# Output of a DFT surrogate for possibly hypothetical materials (not simulated directly)

crystal & method & remark & ΔE$_{form}$ [eV atom⁻¹] \\
\hline
amorphous Si$_{20.3}$La$_{11.3}$Zr$_{7.4}$O$_{38.4}$N$_{22.6}$ & ML-r²SCAN+rVV10 & a learned potential made the glass & -2.6 \\
amorphous IGZO (Ga:Zn:In = 36:37:27) & ML-r²SCAN+rVV10 & a learned potential made the glass & -1.8 \\
amorphous Si-Mg-P-O (cation ratio Si:Mg:P = 51:26:23) & ML-r²SCAN+rVV10 & a learned potential made the glass & -2.8 \\
amorphous Te-Ge-Ga-In-O (cation ratio Te:Ge:Ga:In = 38:28:20:14) & ML-r²SCAN+rVV10 & a learned potential made the glass & -1.6 \\
amorphous niobium-tellurium-sulfur (27 at.% Nb, 29 at.% Te and 44 at.% S) & ML-r²SCAN+rVV10 & a learned potential made the glass & -0.6 \\
amorphous Si-Hf-Al-O (cation ratio Si:Hf:Al = 52:32:16) & ML-r²SCAN+rVV10 & a learned potential made the glass & -3.2 \\
amorphous Hf-Sc-O (cation ratio Hf:Sc = 72:28) & ML-r²SCAN+rVV10 & a learned potential made the glass & -3.8 \\
amorphous cobalt-zirconium-phosphorus (73 at.% Co, 8 at.% Zr and 19 at.% P) & ML-r²SCAN & a learned potential made the glass & -0.2 \\